# Predictions of a model fitted to DFT for possibly hypothetical materials

ML-DFT (r2SCAN) run on orthorhombic ordered Cs1.5Na0.5ReN3 in No. 39 finished: electronic permittivity by r2SCAN = 4.35
ML-r²SCAN and r²SCAN+rVV10 run on HfMn2Te6S6 in Pbca finished: electronic permittivity = 11.6